Wherever a method is named below, the value is a machine-learned estimate of what it would give, not a calculation or measurement. Some random noise has been added.

For the P_{O}–C_{O} pair in alpha-alumina, the pair binding energy (> 0 is attractive) for neutral pair from neutral constituents at the surrogate hybrid DFT (HSE06) level of theory is 2.2 eV.
The surrogate hybrid DFT (HSE06) number for the association energy (positive means attraction) for neutral defects of the $\mathrm{Ge_{Zr}}$–$\mathrm{Mn_{i}}$ pair in monoclinic ZrO$_2$ is 1.9 eV.
Applied to a complex of a carbon-on-oxygen substitution and an antimony-on-titanium substitution in tetragonal SrTiO3 (No. 140), surrogate hybrid DFT (HSE06) gives the binding energy (positive if they attract) (between neutral defects) as about 2.8 eV.
With exchange and correlation described by surrogate hybrid DFT (HSE06), the pairing energy for neutral pair from neutral constituents (positive = bound) for a Coᵢ-Ptᵢ pair in tetragonal strontium titanium oxide (I4/mcm, no. 140) is about 0.24 eV.
Note that the surrogate hybrid DFT (HSE06) E_b (energy released on pairing) for neutral pair from neutral constituents for germanium-site bismuth neighboring germanium-site tantalum (Bi_Ge–Ta_Ge) in rutile GeO₂ (P4₂/mnm, no. 136) is about 0.36 eV.
For the tantalum-bromine pair (Ta_{Zn}–Br_{Se}) in zinc monoselenide, the pair binding energy (positive means attraction) for neutral defects at the surrogate hybrid DFT (HSE06) level of theory is about 0.0 eV.
Here the pair binding energy (energy cost of separating the pair) for neutral defects for a pair made of interstitial chlorine and palladium on the aluminum site (Cl_i–Pd_Al) in zinc-blende AlAs is given by surrogate hybrid DFT (HSE06) as about 1.0 eV.
Within the surrogate hybrid DFT (HSE06) approximation, the binding energy (energy released when two neutral defects form a neutral pair) for a vacancy on the W sublattice directly beside a single F atom replacing Se in 1L-WSe2 takes the value 1.5 eV.
